ML-r2SCAN meta-GGA predicts that Ca2Mg3Th5 in Ibam has an estimated VBM–CBM gap of 0.00 eV.
ML-r2SCAN meta-GGA gives MgO6Ta2(110) surface in P4_2/mnm (from the bulk band edges) an ionization potential of 7.87 eV.
ML-r²SCAN with HSE06 band edges predicts that the Ta2Ni–AlGaN2(000-1) interface (remark: this method failed a lab check) has an n-SBH of 1.78 eV.
ML-r2SCAN meta-GGA gives Nb2InC in P63/mmc a K_0 of 169 GPa.
ML-r²SCAN+rVV10 gives Cs10Li3Se2Ta3Te16 in Fddd a mean κ_lat at 300 K with no phonon–isotope scattering (r2SCAN phonon BTE) of 0.243 W/m·K.
ML-r²SCAN+rVV10 predicts that a-Si0.95Hf0.05O1.53N0.313 (remark: a learned potential made the glass) has an elastic modulus of 94 GPa.
ML-HSE06 hybrid DFT gives the (120) surface of SiO2 in Pnnm (from the bulk band edges) an ionization potential of 10.40 eV.
ML-HSE06 hybrid DFT predicts that Ni on S's site in RbLuMnS3 in Cmcm (remark: further charges may be stable) has an ε(+/0) − E_v of 1.05 eV.